formula & symmetry & case & method & remark & result \\
\hline
K3NaO(NO2)2 & Immm & - & ML-r²SCAN & - & bulk modulus 25 GPa \\
2L-GePdS4 & - & - & ML-r²SCAN+rVV10 & this method failed a lab check & work of separation 0.30 J/m² \\
CaY4GaS4 & I4/m & - & ML-r²SCAN & - & bulk modulus 79 GPa \\
Dy6Ge2PS3 & C2/m & neutral V(P), P-rich & ML-r²SCAN+rVV10 & - & formation energy 4.6 eV \\
BiGaO3/YInO3, strained to KTa0.75Nb0.25O3 (001) & - & - & an ML model of a dielectric-dependent hybrid + spin-orbit coupling & this method failed a lab check & electron barrier from the first layer into the second 1.0 eV \\
Li8Pb11MnBr32 & P1 & (010)-oriented surface & ML-r²SCAN & - & surface energy 0.2 J/m² \\
Cu alloyed with Be (T = 800 K) & - & - & ML-r²SCAN & - & free energy of segregation to grain boundaries -0.4 eV \\
GaAs/GaAs1−xPx (x = 0.4375), strained to InP (001) & - & - & ML-HSE06 + spin-orbit coupling & this method failed a lab check & electron barrier from the first layer into the second 0.2 eV \\
Co7NiO8 & P4/mmm & Co–Ni antisite pair, charge: 0 & ML-r²SCAN+U & - & energy to exchange two nearby atoms 0.3 eV \\
H3B3O6 & Pnma & neutral O vacancy, O-rich & ML-r²SCAN & - & formation energy 4.8 eV \\
Si0.61Na0.39O1.42 glass & - & - & ML-r²SCAN & a learned potential made the glass & static dielectric constant 5.6 \\
ordered Mg0.5Cd2.5N2 & P63mc & - & ML-HSE & - & formation energy 0.2 eV per atom \\
Ti11PdP8 & Pbam & - & ML-r²SCAN & - & shear modulus 83 GPa \\
Y6HfThP8 & R3 & - & ML-r²SCAN+rVV10 & - & formation energy -1.8 eV per atom \\
tantalum lanthanum oxynitride glass (La/(Ta+La) = 0.43, N/(N+O) = 0.34) & - & - & ML-r²SCAN & a learned potential made the glass & formation energy -2.5 eV/atom \\
LiC (011) (Immm) grown on Cu2SiS3 (010) (Cc), lattice match 2 & - & - & ML-r²SCAN+rVV10 & this method failed a lab check & work of separation 0.8 J/m² \\
Rh2Al2Hg2Cd3 & Cmmm & - & ML-GGA-PBEsol & - & formation energy -0.3 eV per atom \\
Si0.59Sr0.41O1.59 glass & - & - & ML-r²SCAN & a learned potential made the glass & formation energy -3.1 eV/atom \\
NaAuO4·3H2O & P63mc & - & ML-r²SCAN and r²SCAN+rVV10 & - & static dielectric constant 5.5 \\
GaAlP2 & P-4m2 & Zn on Ga's site & ML-DD-RSH-CAM & further charges may be stable & transition level above valence band (0/-1) 0.1 eV \\
Y2FeCrO6 & P21/c & - & ML-HSE & - & predicted band gap 3.1 eV \\
Zr2In3Cu2Ag & Pmm2 & - & ML-r²SCAN & without LO-TO splitting & highest zone-center phonon frequency 221 cm⁻¹ \\
Y12Sn2Te2As6Pd6S5 & Amm2 & - & ML-r²SCAN & - & plasma frequency 2.1 eV \\
bcc Ga & Im-3m & Mn in dilute solid solution & ML-r²SCAN & - & heat of solution from its element -0.3 eV \\